# Values estimated by a neural network for possibly hypothetical materials

## magnesium sulfide–Ga₀.₀₆₂₅Al₀.₉₃₇₅P heterointerface, coherently strained to (110)-oriented GaAs
ML-HSE06 with spin–orbit coupling results
remark: this method failed a lab check
ΔEc (Al₀.₉₃₇₅Ga₀.₀₆₂₅P relative to MgS): -0.49 eV

## germanium–GaSb₀.₁₂₅As₀.₈₇₅ heterointerface, coherently strained to (001)-oriented GaAs
ML-HSE06 with spin–orbit coupling results
remark: this method failed a lab check
ΔEc (GaAs₀.₈₇₅Sb₀.₁₂₅ relative to Ge): -0.04 eV

## Si₀.₆₈₇₅Ge₀.₂₅Sn₀.₀₆₂₅–Ge₀.₂₈₁₂₅Si₀.₇₁₈₇₅ heterointerface, coherently strained to (001)-oriented GaAs
ML-HSE06 with spin–orbit coupling results
remark: this method failed a lab check
ΔEc (Si₀.₇₁₈₇₅Ge₀.₂₈₁₂₅ relative to Si₀.₆₈₇₅Ge₀.₂₅Sn₀.₀₆₂₅): -0.11 eV

## indium phosphide–Ga₀.₈₇₅In₀.₁₂₅Sb heterointerface, coherently strained to (001)-oriented GaSb
ML-HSE06 with spin–orbit coupling results
remark: this method failed a lab check
ΔEc (In₀.₁₂₅Ga₀.₈₇₅Sb relative to InP): 0.37 eV

## In0.625Ga0.375Sb/In0.3125Al0.6875P on AlAs0.4375P0.5625(001)
ML-HSE06 with spin–orbit coupling results
remark: this method failed a lab check
ΔEc (In₀.₃₁₂₅Al₀.₆₈₇₅P relative to In₀.₆₂₅Ga₀.₃₇₅Sb): 0.34 eV

## AlSb₀.₈₁₂₅As₀.₁₈₇₅–In₀.₃₇₅Al₀.₆₂₅As₀.₅Sb₀.₅ heterointerface, coherently strained to (001)-oriented Al₀.₅₆₂₅Ga₀.₄₃₇₅Sb
ML-HSE06 with spin–orbit coupling results
remark: this method failed a lab check
ΔEc (In₀.₃₇₅Al₀.₆₂₅As₀.₅Sb₀.₅ relative to AlAs₀.₁₈₇₅Sb₀.₈₁₂₅): -0.27 eV

## In₀.₈₁₂₅Al₀.₁₈₇₅As₀.₆₂₅Sb₀.₃₇₅–Ga₀.₇₅In₀.₂₅Sb heterointerface, coherently strained to (001)-oriented GaSb
ML-HSE06 with spin–orbit coupling results
remark: this method failed a lab check
ΔEc (In₀.₂₅Ga₀.₇₅Sb relative to In₀.₈₁₂₅Al₀.₁₈₇₅As₀.₆₂₅Sb₀.₃₇₅): 0.41 eV

## Zn0.4375Cd0.5625Se/Al0.75Ga0.25Sb on In0.75Ga0.25As0.0625P0.9375(001)
ML-HSE06 with spin–orbit coupling results
remark: this method failed a lab check
ΔEc (Al₀.₇₅Ga₀.₂₅Sb relative to Zn₀.₄₃₇₅Cd₀.₅₆₂₅Se): 0.67 eV